Task: estimate the ML-DFT-r2SCAN result for Be5Zn5Cd2S12 in Pm.
Answer: average LTC at room temperature excluding isotope scattering, from r2SCAN Boltzmann transport calculations 9.0 W/(m·K)

Task: estimate the ML-DFT-r2SCAN result for potassium strontium arsenide (KSrAs) in P4/nmm, No. 129 (300 K).
Answer: κ_lat without phonon-isotope scattering 1.27 W/(m·K)

Task: estimate the ML-r2SCAN+rVV10 result for InSSb in Cm, No. 8 (300 K).
Answer: κ_lat without phonon-isotope scattering 4.2 W/(m·K)

Task: estimate the ML-r2SCAN+rVV10 result for Ba8Pb2S15SnSr4 in P2_1, No. 4 (300 K).
Answer: κ_lat without phonon-isotope scattering 1.05 W/(m·K)

Task: estimate the ML-r2SCAN+rVV10 result for KNa2BiCl6 in R3 (at 300 K).
Answer: κ_lat without phonon-isotope scattering 0.66 W/(m·K)

Task: estimate the ML-r2SCAN+U result for FeO6PtSb in P-31c, No. 163 (300 K).
Answer: κ_lat without phonon-isotope scattering 14.2 W/(m·K)

Task: estimate the ML-DFT-r2SCAN result for barium tin niobium nitride (BaSnNbN3) in P-1, No. 2 (300 K).
Answer: κ_lat without phonon-isotope scattering 2.68 W/(m·K)

Task: estimate the ML-r2SCAN+rVV10 result for K2HgSiTe4 in I-42m (at 300 K).
Answer: κ_lat without phonon-isotope scattering 0.72 W/(m·K)